KTaxNb1−xO3 (x = 0.5)–LaAlxSc1−xO3 (x = 0.5) heterointerface on BaGeO3(001)
functional: an ML model of a dielectric-dependent hybrid with spin–orbit coupling
remark: this method failed a lab check
conduction-band edge of LaAl0.5Sc0.5O3 above that of KTa0.5Nb0.5O3: 2.99 eV

bismuth scandium oxide (Bi3ScO6) [P2_1/c, monoclinic]
functional: ML-r2SCAN
electron effective mass m*: 0.72 m0

manganese tin selenide (Mn4SnSe5) [Amm2, orthorhombic]
functional: ML-r2SCAN+rVV10
B_0: 38.5 GPa

SrSc2Nb5Si2C4 [P-3m1, trigonal]
functional: ML-r2SCAN
E_form: -0.63 eV per atom